Surrogate-model predictions for possibly hypothetical materials (not calculations).

At the ML-r2SCAN level, HfRh₆Al₄ (C2/m, no. 12) shows a plasma frequency of 3.45 eV.
According to ML-r2SCAN, a largely disordered Fe/a-ZrO₂ stack, interfacial oxygen 7 nm⁻² (remark: a learned potential made the glass) has a unrelaxed work of separation of 2.64 J/m².
At the ML-r2SCAN level, AuCa₂Ge₃ (Pnnm, no. 58) shows a bulk modulus of 62 GPa.
According to an ML model of a learned potential, amorphous Si11Ga31Se58 has a density of 4.15 g/cm³.
At the ML-r2SCAN level, In and Pt on each other's sites in MgPt₂In₃ (Pmc2₁, no. 26) (charge: 0) shows an energy to exchange two nearby atoms of 1.52 eV.
At the ML-r2SCAN level, the (112) facet of N₂Cu₅ (C2/m, no. 12) shows a work function of 5.09 eV.
At the ML-r²SCAN+rVV10 level, B1 KF(100)/hexagonal WSe₂(0001) (remark: this method failed a lab check) shows a work of separation of 0.24 J/m².
At the ML-r2SCAN level, PtAu₆Al₃ (P2₁/m, no. 11) shows an estimated band gap of 0.00 eV.